Estimates, from a fitted model

Each compound, then its ML-estimated Young modulus [GPa]
Sc0.72Nb0.28Fe2 = 175
RuYPd4 = 170
La0.4Ho0.6 = 48.1
C3 Co1 W1 Zr1 = 396
TaSi0.3976C0.5964 = 337
O7 Ti1 V2 (Pa-3, #205) = 93
Ba1 O5 Zr2 = 183
MgSb = 58
Y1.6Sc0.4Fe17N3.1 = 189
Tb0.9Dy0.1 = 56
CsYbO2 = 100
NdSi2Mo2C = 243
C2 Mn3 Si1 = 266
F1 Pt1 Si1 (Cmcm, #63) = 117
Ni1 P1 Zr1 = 244
Pd1 Ru1 Sb2 Ti2 = 133
Ti3.128Al0.6222Rh0.1858Si0.064 (P63/mmc) = 149
Mo2 O1 = 223
Ti0.51V0.49C (Fm-3m, #225) = 481
Ta0.31V0.69C = 485
Nd4Mn2Cd0.97Si3.4P0.6 (C2/m, #12) = 120
Cr1 P1 Zn1 = 147
CuRu = 231
Ba1 In4 Te7 = 34.8
Os0.1C0.9 = 364
Au6 C4 Ga1 Si1 = 83
Ca2 Mg1 Os2 = 95
B3 Ca1 Ga1 O7 = 262
Sc1 Ta1 V1 = 93
Ta0.74V0.26C = 502
Nd1 Pd1 Sb1 = 98
Ta0.33Fe0.36Ga0.09Al0.22 = 247